Estimates, from a fitted model

# ML-estimated bandgap [eV]; ML-estimated formation energy [eV atom⁻¹]; ML-estimated volume per atom [Å^3]; ML-estimated static permittivity
SrCrAs0.12P1.88O7, 2.87, -2.74, 12.82, 8.0
Ca2Ga0.02Bi1.98O5, 3.32, -2.17, 16.37, 18.3
Ce2Te2.94Se0.06, 1.06, -1.73, 33.0, 19.6
Rb7CeSC2O8, 3.32, -2.05, 21.3, 8.4
Bi0.99Ta0.01BrO, 2.74, -1.20, 20.8, 45.2
CdTe0.77S0.23 (F-43m), 1.49, -0.55, 31.1, 10.4
Ba3CuO9Ta2, 2.76, -3.04, 13.65, 26.9
LaFe0.9Sc0.1O3, 2.18, -2.92, 12.15, 32.2
ZnInAsSe (R3m), 1.23, -0.55, 25.4, 11.8
Dy3MnAlS7, 2.17, -1.91, 20.6, 16.3
S0.98Se0.02, 2.63, -0.01, 25.8, 5.8
Cd0.975Mg0.025S, 2.52, -0.80, 24.9, 8.6
TiCo0.74Ni0.26O3, 2.19, -2.49, 10.34, 21.3
lithium potassium molybdate, 4.43, -2.25, 16.47, 5.9
RbTlSe2 (Fm-3m), 1.62, -0.75, 31.1, 10.6
CaGe2N2O2 (P21), 3.96, -1.49, 13.43, 10.0
Cu1.9Bi0.1O, 2.23, -0.59, 13.31, 8.6
Sr5Al2Bi6, 0.21, -0.79, 34.2, 19.7
ScNi2AgTe2S2, 0.42, -0.74, 20.3, 19.7
SnIn6Te10, 0.95, -0.39, 34.9, 18.9
Zn0.84Cd0.16Te, 2.12, -0.58, 29.0, 10.1
Ni0.94Pd0.06P2, 0.57, -0.45, 14.42, 20.7
MgTi0.8Sc0.2N2, 1.95, -1.53, 10.16, 83
Zn0.97Mn0.03FeF4, 5.06, -2.56, 12.05, 7.7
RbHg0.94Ba0.06SbSe3, 1.72, -0.61, 31.1, 17.2
Cs2NaIBr2, 5.69, -1.90, 40.2, 6.7
Na5Sr2GdCd3S9, 2.87, -1.49, 23.7, 11.7
Ni0.04Co3.96O3, 1.74, -1.05, 10.31, 11.8
LaIn0.25Sc0.75O3, 5.03, -3.63, 13.46, 28.7
Rb0.7K0.3H, 4.65, -0.27, 26.0, 9.4
Ba2SmTeO6, 4.02, -2.84, 15.38, 19.5
CrGe0.7Te3Si0.3 (R-3), 0.29, -0.28, 27.1, 18.1